Estimated by a model fitted to DFT

Formula	Symmetry	Case	Method	Remark	Result
elemental silicon (Si)	-	interstitial Fe adjacent to interstitial vanadium	ML-hybrid DFT (HSE06)	-	binding energy (positive if they attract) (Fermi level at mid-gap) 0.49 eV
monoclinic hafnium dioxide	-	Li_i-O_i pair	surrogate hybrid DFT (HSE06)	-	binding energy (positive if they attract) (Li_i(+1) + O_i(-2) → Li_i–O_i(-1)) 0.98 eV
bixbyite indium sesquioxide	-	Be_In-Na_i pair	ML-predicted hybrid DFT (HSE06)	-	binding energy (positive if they attract) (between neutral defects) 2.42 eV
beta-gallia	-	P_O-Ta_Ga pair	ML-estimated hybrid DFT (HSE06)	shallow levels aren't counted	transition level above valence band (0/-1) 4.12 eV
hafnon (hafnium(IV) silicate)	-	Mg_Hf-Ta_Hf pair	estimated hybrid DFT (HSE06)	-	binding energy (positive if they attract) (Mg_Hf(-2) + Ta_Hf(+1) → Mg_Hf–Ta_Hf(-1)) 0.7 eV
3C-carborundum	-	Re_Si-Mn_i pair	surrogate hybrid DFT (HSE06)	shallow levels aren't counted	transition level above valence band (+2/+1) 1.11 eV
anatase (titanium(IV) oxide)	-	Re_Ti-Se_O pair	estimated hybrid DFT (HSE06)	-	binding energy (positive if they attract) (Re_Ti(+1) + Se_O(0) → Re_Ti–Se_O(+1)) 0.16 eV
α-quartz silicon(IV) oxide	P3_221, no. 154	Sr_Si-Zn_Si pair	ML-predicted hybrid DFT (HSE06)	-	binding energy (positive if they attract) (Sr_Si(-1) + Zn_Si(-2) → Sr_Si–Zn_Si(-3)) -0.58 eV
aluminium nitride (AlN)	-	H_i-Mn_i pair	ML-estimated hybrid DFT (HSE06)	shallow levels aren't counted	transition level above valence band (+3/+2) 1.09 eV
corundum (aluminium oxide)	-	Li_Al-Sn_Al pair	ML-hybrid DFT (HSE06)	shallow levels aren't counted	transition level above valence band (0/-1) 1.07 eV
monoclinic zirconium oxide	P2_1/c, no. 14	C_Zr-V_O pair	surrogate hybrid DFT (HSE06)	shallow levels aren't counted	transition level above valence band (+3/+2) 0.46 eV
wurtzite GaN	P63mc	I on N's site next to W on Ga's site	estimated hybrid DFT (HSE06)	-	binding energy (positive if they attract) (I_N(+2) + W_Ga(+2) → I_N–W_Ga(+4)) -1.55 eV
germanium (Ge)	-	Ag_Ge-S_Ge pair	estimated hybrid DFT (HSE06)	shallow levels aren't counted	transition level below conduction band (+1/0) 0.6 eV
zinc-blende InP	F-43m	Be on In's site next to Nb on In's site	estimated hybrid DFT (HSE06)	shallow levels aren't counted	transition level above valence band (0/-1) 1.29 eV
h-boron nitride	-	Ca_B-Na_B pair	ML-predicted hybrid DFT (HSE06)	shallow levels aren't counted	transition level below conduction band (-1/-2) 2.27 eV